MnSi on top of InAs(110) by ML-DFT-r2SCAN -> interfacial energy per unit area (γ_int) 2.10 J m-2
CuAl on Cd2SeTe(110) by ML-DFT-r2SCAN -> interfacial energy per unit area (γ_int) 0.91 J m-2
Y5Sn3 on top of 3C-SiC(110) by ML-DFT-r2SCAN -> interfacial energy per unit area (γ_int) 1.79 J m-2
Ti3Pt5 on CdZnTe2(001) by ML-DFT-r2SCAN -> interfacial energy per unit area (γ_int) 1.03 J m-2
Ti3AlC2 on top of GaAs(100) by ML-DFT-r2SCAN -> interfacial energy per unit area (γ_int) -0.79 J m-2
ReO3 on top of In2AsP(001) by ML-DFT-r2SCAN -> interfacial energy per unit area (γ_int) -0.60 J m-2
HfRh3 on Si(111), with segregated S by ML-DFT-r2SCAN -> interfacial energy per unit area (γ_int) -0.98 J m-2
Ni2Ga3 on top of AlAs(110) by ML-DFT-r2SCAN -> interfacial energy per unit area (γ_int) 1.24 J m-2